Estimated by a model fitted to DFT

Si, Cr-H pair (Cr_i–H_i) by surrogate DFT-HSE06 (remark: shallow levels aren't counted) -> (1+/0) charge transition level above the VBM 0.24 eV
monoclinic HfO2, Sn-N pair (Sn_Hf–N_i) by ML-estimated DFT-HSE06 (remark: shallow levels aren't counted) -> (3+/2+) charge transition level above the VBM 1.19 eV
hexagonal La2O3 (No. 164), Si-Na pair (Si_O–Na_i) by ML-predicted DFT-HSE06 (remark: shallow levels aren't counted) -> (1+/0) charge transition level above the VBM 3.3 eV
2H-WS2, C-Cu pair (C_S–Cu_i) by ML-DFT-HSE06 (remark: shallow levels aren't counted) -> (0/1-) charge transition level above the VBM 0.46 eV
rutile GeO2 (No. 136), Ga-Mo pair (GaGe–MoGe) by ML-predicted DFT-HSE06 (remark: shallow levels aren't counted) -> (1+/0) charge transition level above the VBM 2.68 eV
monoclinic ZrO2 (P21/c), N on O's site next to interstitial Ni by estimated DFT-HSE06 (remark: shallow levels aren't counted) -> (5+/4+) charge transition level above the VBM 1.15 eV
wurtzite BeO (No. 186), I-Y pair (IO–YBe) by ML-predicted DFT-HSE06 (remark: shallow levels aren't counted) -> (1-/2-) charge transition level above the VBM 8.71 eV
4H-SiC (P63mc), P on Si's site next to interstitial Ni by ML-estimated DFT-HSE06 (remark: shallow levels aren't counted) -> (1+/0) charge transition level above the VBM 2.35 eV